Compound & Functional & Remark & Estimated Tauc gap [eV] \\
\hline
a-Se$_{0.46}$Sb$_{0.37}$Ge$_{0.17}$ & ML-r²SCAN with HSE06's shift & a learned potential made the glass; this method failed a lab check & 0.75 \\